These calculated values have been blurred a little, so none is exact.

In approximate HSE06, the ΔE_m for migration in the (0 0 1) plane associated with diffusion of interstitial Na in rhombohedral yttrium oxide fluoride (q=+1) is 3.56 eV.
Turning to As migration by the interstitial mechanism in ZnO (P63mc, wurtzite, charge +3) (remark: In r2SCAN a form with the displaced host atom further from the guest, or the host further rearranged, lies up to 0.4 eV below the lowest compact form), the approximate r2SCAN ΔE_m for migration in the (0 0 1) plane amounts to 0.99 eV.
This section concerns diffusion of interstitial He in tetragonal tin(II) oxide (q=0), whose ΔE_m for migration in the (0 0 1) plane in approximate HSE06 is 0.58 eV.
Q: What is the approximate r2SCAN migration barrier in all three dimensions for He migration by the interstitial mechanism in C (Fd-3m, diamond-cubic, charge 0)? A: about 2.39 eV.
For the migration barrier in all three dimensions of diffusion of interstitial Sb in zinc monoselenide (ZnSe) (q=+3), approximate r2SCAN yields 1.00 eV.
The short answer is that the approximate r2SCAN migration barrier in all three dimensions for diffusion of interstitial Mn in ordered zinc-blende Si0.5Ge0.5 (q=0, unpaired electrons: 3) is 0.64 eV.
